## calcium(110)/trigonal silica(01-11) interface
ML-r²SCAN+rVV10 with HSE06 band edges results
remark: this method failed a lab check
p-SBH: 6.11 eV

## P63/mmc Ti2AlN(0001) on P3121 GeO2(10-10)
ML-r²SCAN+rVV10 with HSE06 band edges results
remark: this method failed a lab check
p-SBH: 5.11 eV